Estimates, from a fitted model

ML-estimated melting point [kelvin]
LiSmCl4 864
Nd26Sn9Ru8 1289
Ta2Pd 2172
Li3Sc 580
Ho2Ti8B4Ru7 1898
Be3TlCl7 604
NbCu2 1419
ZnCl3 407
NCl3 192
Cs6PbCl8 844
NbHo2 1615
DyFeB 1541
TaCl3O 610
Rb3W9N13 2145
Ca2ScAgSn2 1405
Lu0.01Ba0.99ZnPb 1082
Sc3GaAs4 1700
RbYF4 1242
Er26Ru8Si9 1586
YCoS3 1427
orthorhombic As0.9Ta0.1F5 (Pnma, no. 62) 271
Rh2OSb 1522
HgI12Pt3Br 605
Ge2In2Sr (P-3m1) 980